Estimates, from a fitted model

# ML-estimated direct bandgap [electron volts]; ML-estimated Debye characteristic temperature [kelvins]
strontium gallium sulfide (SrGa2S4) is 4.2 290
Na0.05Ag0.95InO2 [R-3m] is 2.9 292
EuPbO3 is 1.7 307
Sn12H10Hg is 1.4 183
bismuth indium praseodymium sulfide (BiIn2PrS6) is 2.0 241
Cu2GeS4 is 1.1 289
Sn0.77In0.23Se is 1.0 187
SnS0.67Se0.33 is 1.1 209
Zn3SbN is 0.76 267
FeSe2O5 is 2.5 276
tin indium sulfide (Sn0.97In0.03S) is 1.3 219
K2Mn3C2N2O5 [P21/c, No. 14] is 3.5 342
PtP1.8O0.2 is 1.2 417
Li3AsSe3 [R3c, No. 161] is 2.3 213
Sr2S8Se3 is 2.5 217
SrHoAgTe3 is 1.5 180
Hf2SO6 [C2/m, No. 12] is 5.6 352
zirconium cobalt oxide (Zr2CoO5) is 3.1 514
Cr2Cd2Te2Se3 is 0.9 192
Al4In5BP10 is 2.3 373
zirconium vanadium silver oxide (ZrV2Ag2O8) is 2.7 321
Na2ZnSiS4 is 4.4 292
Ni(InP)3 is 1.2 299
silver terbium iodide (Ag2TbI5) [R-3m, No. 166] is 2.6 108